Task: estimate the ML-r2SCAN+U result for monoclinic Ca8Cu15AlO24(O2)8 (Pm).
Answer: bulk elastic modulus 101 GPa

Task: estimate the ML-r²SCAN result for CaCuGaAl2 (I4mm).
Answer: bulk elastic modulus 76 GPa

Q: What does ML-r2SCAN+rVV10 give for rhombohedral Ge3Te4 (R-3m)?
A: The bulk elastic modulus is 37.9 GPa.

Q: What does ML-r²SCAN give for triclinic ZnGa4Os2O8 (P1)?
A: The bulk elastic modulus is 154 GPa.

Task: estimate the ML-r²SCAN result for SrMo2O7 (P21/c).
Answer: bulk elastic modulus 29.9 GPa

Q: What does ML-r²SCAN give for trigonal NaCuZnTe2 (P3m1)?
A: The bulk elastic modulus is 38.2 GPa.

Task: estimate the ML-r²SCAN result for Ti2Fe2Cu4P15 (Pmm2).
Answer: bulk elastic modulus 136 GPa

Task: estimate the ML-r²SCAN result for SrMgN (Cmcm).
Answer: bulk elastic modulus 44.1 GPa